Surrogate-model predictions

{"compound": "hexagonal Be (10-10) on top of cubic YB12 (111)", "method": "estimated r2SCAN+rVV10", "work of separation W_sep [J m-2]": 3.9}
{"compound": "tetragonal Mo3B2 (100) on top of tetragonal V3B2 (110)", "method": "estimated r2SCAN+rVV10", "work of separation W_sep [J m-2]": 5.6}